Surrogate-model predictions

## bixbyite In2O3 (Ia-3), Fe occupying one In site and Ca at a site normally held by In on neighbouring sites
ML-predicted HSE06 results
neutral complex dissociation energy: 0.61 eV

## monoclinic HfO2, In on the Hf sublattice next to Nb substituting for Hf
estimated HSE06 results
E_B (neutral): 3.52 eV

## wurtzite AlN (P63mc), single Re atom replacing Al in the first coordination shell of the Zn_Al substitutional defect
ML-estimated HSE06 results
neutral complex dissociation energy: 3.1 eV

## silicon, B at a site normally held by Si paired with one Cl atom in place of a host Si atom at nearest-neighbour distance
estimated HSE06 results
remark: shallow levels aren't counted
transition level below conduction band (+2/+1): 0.53 eV

## cubic BN, +2 state of the interstitial Pd atom
ML-predicted r2SCAN results
migration barrier: 2.01 eV

## anatase TiO2 (I41/amd), nearest-neighbour configuration of the F-on-O substitution and Cu at a site normally held by Ti
ML-predicted HSE06 results
charge-neutral pair binding energy: 3.12 eV

## tetragonal ZrO2, interstitial Ru with charge +4
surrogate r2SCAN results
energy barrier for diffusion (excluding formation): 2.36 eV

## GaAs, Pd interstitial, q = 0, zinc-blende
estimated r2SCAN results
rate-limiting migration barrier: 0.36 eV

## α-quartz SiO2 (P3221), nearest-neighbor pair of a Na_i interstitial and Cu in place of one Si atom
ML-estimated HSE06 results
binding energy (positive if they attract) (Cu_Si(-2) + Na_i(+1) → Cu_Si–Na_i(-1)): 2.92 eV

## rutile SnO2 (P42/mnm), substitutional Mn on the Sn site as a nearest neighbour of an empty Sn lattice site
ML-estimated HSE06 results
energy released by the reaction Mn_Sn(0) + v_Sn(-1) → Mn_Sn–v_Sn(-1): 1.28 eV

## YOF (R-3m), migration of interstitial Ti, rhombohedral, charge 0
ML-r2SCAN results
kinetic barrier to long-range diffusion: 1.78 eV

## zinc-blende SiGe (F-43m), C_Si-Sc_Ge complex, an ordered alloy
estimated HSE06 results
charge-conserving binding energy for C_Si(0) + Sc_Ge(-1) → C_Si–Sc_Ge(-1): 0.67 eV